Estimates from a network trained on simulations for real and hypothetical materials (not simulated directly):

Crystal, Theory, Remark, Electron barrier from the first layer into the second [eV]
"LaAlO₃/YAlO₃, strained to Ba₀.₅Pb₀.₅SnO₃ (001)", an ML model of a dielectric-dependent hybrid + spin-orbit coupling, this method failed a lab check, 1.19
"β-(AlₓGa₁₋ₓ)₂O₃ (x = 0.625)/β-(AlₓGa₁₋ₓ)₂O₃ (x = 0.25), strained to β-In₀.₂₅Ga₁.₇₅O₃ (2̄01)", an ML model of a dielectric-dependent hybrid + spin-orbit coupling, this method failed a lab check, -0.68
Ba0.5Pb0.5Zr0.25Ti0.75O3/KTa0.75Sb0.25O3 on LaAlO3(001), an ML model of a dielectric-dependent hybrid + spin-orbit coupling, this method failed a lab check, 0.46
"NaTaₓSb₁₋ₓO₃ (x = 0.25)/PbZrₓTi₁₋ₓO₃ (x = 0.25), strained to PrScO₃ (001)", an ML model of a dielectric-dependent hybrid + spin-orbit coupling, this method failed a lab check, 0.39
La0.5Y0.5LuO3/La0.5Bi0.5In0.5Lu0.5O3 on KNbO3(001), an ML model of a dielectric-dependent hybrid + spin-orbit coupling, this method failed a lab check, -1.97
"β-(AlₓGa₁₋ₓ)₂O₃ (x = 0.625)/β-(AlₓGa₁₋ₓ)₂O₃ (x = 0.75), strained to β-Al₀.₇₅In₀.₅Ga₀.₇₅O₃ (2̄01)", an ML model of a dielectric-dependent hybrid + spin-orbit coupling, this method failed a lab check, 0.17
"Sr₀.₅Pb₀.₅Zr₀.₂₅Ti₀.₇₅O₃/SrSnO₃, strained to SrTiO₃ (001)", an ML model of a dielectric-dependent hybrid + spin-orbit coupling, this method failed a lab check, 0.34
"LaₓBi₁₋ₓLuO₃ (x = 0.5)/LaGaO₃, strained to BaZr₀.₅Sn₀.₅O₃ (001)", an ML model of a dielectric-dependent hybrid + spin-orbit coupling, this method failed a lab check, 0.25
"β-Al₀.₇₅In₀.₅Ga₀.₇₅O₃/β-Al₀.₂₅In₀.₂₅Ga₁.₅O₃, strained to β-Ga₂O₃ (2̄01)", an ML model of a dielectric-dependent hybrid + spin-orbit coupling, this method failed a lab check, -0.09
"PbHfO₃/SrTiO₃, strained to BiAl₀.₇₅Lu₀.₂₅O₃ (001)", an ML model of a dielectric-dependent hybrid + spin-orbit coupling, this method failed a lab check, -0.39
"SrₓCa₁₋ₓHfO₃ (x = 0.5)/KNbO₃, strained to SrTiO₃ (001)", an ML model of a dielectric-dependent hybrid + spin-orbit coupling, this method failed a lab check, -3.24
"β-Al₀.₅In₀.₂₅Ga₁.₂₅O₃/β-(AlₓGa₁₋ₓ)₂O₃ (x = 0.375), strained to β-AlGaO₃ (001)", an ML model of a dielectric-dependent hybrid + spin-orbit coupling, this method failed a lab check, 0.55